Estimates, from a fitted model

For each compound: ML-estimated volume per atom [Å³/atom]; ML-estimated Debye temperature θ_D [K]; ML-estimated microhardness [gigapascals]; ML-estimated energy of formation [eV/at.]
La0.99Sm0.01, 37.5 140 0.392 -0.02
C9H4BN1.88O0.12S2, 12.80 250 2.70 0.05
Zn4BiB3O10, 11.26 400 6.4 -2.07
Li2MoCl6, 21.4 240 1.40 -1.54
EuLa2O4, 16.60 330 6.0 -3.59
LaTlO3, 15.18 310 4.84 -2.31
Rb2RuCl6, 27.0 150 1.12 -1.51
Ni2Te2C5I4, 26.5 150 2.35 0.22
MgN4H6O5, 9.37 360 1.17 -0.68
Sr6Zn3Ag2Au6, 24.7 180 2.39 -0.53
KBMo2O8, 14.77 290 3.37 -2.16
La3Pd20Zn6, 16.29 280 4.40 -0.62
Ca5Si3Br, 26.3 350 3.11 -0.83
CuH4C2Te2N2O2, 15.24 200 2.04 -0.34
CeSn3Pd2, 22.3 230 4.11 -0.77
BaSbH3O5, 11.62 330 2.26 -1.79
CuC3O4N, 13.98 270 3.17 -0.72
Ag11Sb2, 18.21 190 1.84 -0.01
Y3GaSe6 (Cmc2_1), 25.5 250 3.41 -1.78
Pt2CuS4, 17.60 260 3.67 -0.36
SrRuSO6, 13.13 380 5.3 -1.93
K6Nb2VHO19, 14.93 290 1.81 -1.63
Ba2FeVO6, 14.53 380 5.9 -2.73
Mn3Al1.2Cr0.8Si3O12, 10.81 630 10.5 -2.81
BaNa2Cr2O8, 14.43 340 2.86 -2.23
Rh2VPb (Fm-3m), 15.51 230 3.56 -0.21
BaMgSeO, 22.2 270 3.14 -2.45
Ba16Al3S21N2, 28.1 220 2.70 -2.04
LiSb, 22.5 220 1.40 -0.44
Yb2V3B8S3, 11.03 580 14.6 -0.98
C6ClH6O4Rb, 11.68 270 1.14 -0.61
Ca3Zn4, 24.0 290 2.57 -0.28